Estimated by a model fitted to DFT

{"formula": "tetragonal V5Si3(101)/B2 ErMg(111) stack", "xc": "ML-predicted r²SCAN+rVV10", "W_sep [J/m^2]": 3.19}
{"formula": "YB-terminated YB2(11−21) with an Os(0001) overlayer", "xc": "ML-predicted r²SCAN+rVV10", "remark": "this method has passed no lab check, and failed one on pairs that react", "W_sep [J/m^2]": 4.66}
{"formula": "orthorhombic Bi2SiO5(110)/cubic AlP(110) stack", "xc": "ML-predicted r²SCAN+rVV10", "W_sep [J/m^2]": 1.93}
{"formula": "cubic KHgF3(100)/pyrochlore Gd2Ti2O7(100) stack", "xc": "ML-predicted r²SCAN+rVV10", "W_sep [J/m^2]": 1.53}